Values estimated by a neural network for known or invented materials (not calculations)

ML-r²SCAN+rVV10 with HSE06 band edges predicts that the Ni (111)/LaInO3 (001) (orthorhombic perovskite type) interface has an electron barrier of 1.58 eV. ML-r²SCAN+rVV10 with HSE06 band edges predicts that Cu(111) on CdF2(111) (fluorite structure) has an electron barrier of 0.60 eV. ML-r²SCAN+rVV10 with HSE06 band edges gives the Pb (111)/Sc2Si2O7 (110) (thortveitite type) interface an electron barrier of 1.74 eV. ML-r²SCAN+rVV10 with HSE06 band edges predicts that Ag(111) on SiO2(001) (α-cristobalite structure) has an electron barrier of 3.51 eV. ML-r²SCAN+rVV10 with HSE06 band edges predicts that Ti(0001) on MgF2(101) (rutile structure) has an electron barrier of 2.52 eV. ML-r²SCAN+rVV10 with HSE06 band edges predicts that the Tl (0001)/Li2CO3 (001) (zabuyelite type) interface has an electron barrier of 3.04 eV. ML-r²SCAN+rVV10 with HSE06 band edges gives the Zn (0001)/GeO2 (0001) (quartz structure) interface an electron barrier of 0.34 eV. ML-r²SCAN+rVV10 with HSE06 band edges predicts that the Ga (010)/BeAl2O4 (100) (olivine type) interface has an electron barrier of 4.61 eV.